Predictions of a model fitted to DFT for real and hypothetical materials (not simulated directly).

With ML-r2SCAN+U on a learned potential's paths, we obtain for O diffusion via vacancies in vanadium dioxide (VO$_2$) in No. 136 (ion charge: -2, path: the easiest) a migration barrier of 0.68 eV.